* Mg2FeMo3Ir6 (P4/mbm): ML-r²SCAN wavelength of the reflectance dip 538 nm
* EuNiSn$_{2}$ (Cmcm): ML-r²SCAN stiffness matrix element C$_{13}$ 52 GPa